Machine-learning estimates, not calculations

When C2/m Ta2Te3(20-1) on I-42d ZnGeP2(100) is calculated with surrogate r²SCAN+rVV10 (remark: this method failed a lab check: work of separation), the ideal work of separation (W_sep) is 0.31 J m-2. We ran surrogate r²SCAN+rVV10 on Fm-3m Pt(111) on I4/mmm Ba2HfS4(001) (remark: this method failed a lab check: work of separation) and found that its ideal work of separation (W_sep) is 1.52 J m-2. We ran surrogate r²SCAN+rVV10 on SnSe2(0001) [P-3m1] with a RbLaO2(0001) [R-3m] overlayer and found that its ideal work of separation (W_sep) is 0.37 J m-2. When P-6m2 LiPd(0001) on Pnnm CrB4(001) is calculated with surrogate r²SCAN+rVV10, the ideal work of separation (W_sep) is 3.43 J m-2. When Rb2P3(001) [Fmmm] with a HfRu(110) [Pm-3m] overlayer is calculated with surrogate r²SCAN+rVV10 (remark: this method failed a lab check: work of separation), the ideal work of separation (W_sep) is 0.52 J m-2. When Fd-3m LaRh2(111) on P42/nmc Nb4O5(100) is calculated with surrogate r²SCAN+rVV10, the ideal work of separation (W_sep) is 2.79 J m-2. When Ta2Si(101) [I4/mcm] with a Nd(0001) [P6_3/mmc] overlayer is calculated with surrogate r²SCAN+rVV10, the ideal work of separation (W_sep) is 2.95 J m-2. When Y5Ge3(10-10) [P6_3/mcm] with a Tm(0001) [P6_3/mmc] overlayer is calculated with surrogate r²SCAN+rVV10, the ideal work of separation (W_sep) is 2.47 J m-2. When CuGaO2(11-20) [R-3m] with a Cu(111) [Fm-3m] overlayer is calculated with surrogate r²SCAN+rVV10 (remark: this method failed a lab check: work of separation), the ideal work of separation (W_sep) is 1.63 J m-2. We ran surrogate r²SCAN+rVV10 on SrMg2N2(0001) [P-3m1] with a SnSe(010) [Cmcm] overlayer and found that its ideal work of separation (W_sep) is 0.64 J m-2. When P63/mmc Mg(0001) on Cmcm SnSe(010) is calculated with surrogate r²SCAN+rVV10 (remark: this method failed a lab check: work of separation), the ideal work of separation (W_sep) is 0.57 J m-2. When Pnnm CaCl2(010) on P63/mmc AgCoO2(10-10) is calculated with surrogate r²SCAN+rVV10, the ideal work of separation (W_sep) is 0.81 J m-2.